Estimated by a model fitted to DFT

BaNbO3 (100) (Pm-3m)/TiSi2 (010) (Cmcm); ML-predicted r2SCAN+rVV10; W_sep: 2.38 J m⁻²